These calculated values have been blurred a little, so none is exact

Formula & Space group & System & Method & Remark & Result \\
\hline
wurtzite ZnO & - & Li-Sn pair ($\mathrm{Li_{Zn}}$–$\mathrm{Sn_{Zn}}$) & approximate DFT-HSE06 & at or just beyond a band edge in HSE06 & transition level above valence band (+1/0) 2.19 eV \\
α-Al$_{2}$O$_{3}$ & No. 167 & Y-vacancy pair ($\mathrm{Y_{Al}}$–$\mathrm{V_{Al}}$) & approximate DFT-HSE06 & Y_Al–v_Al(+1) can rearrange into a lower defect; the host may rearrange around Y_Al–v_Al(+1); Y_Al–v_Al can rearrange into a lower defect & transition level above valence band (+1/0) 0.8 eV \\
monoclinic HfO$_{2}$ & - & Ti-F pair ($\mathrm{Ti_{Hf}}$–$\mathrm{F_{i}}$) & approximate DFT-HSE06 & Ti_Hf–F_i can rearrange into a lower defect & transition level above valence band (-1/-2) 3.44 eV \\
molybdenite (MoS$_{2}$) & No. 194 & F-F pair ($\mathrm{F_{S}}$–$\mathrm{F_{S}}$) & approximate DFT-HSE06 & - & transition level above valence band (+1/0) 0.55 eV \\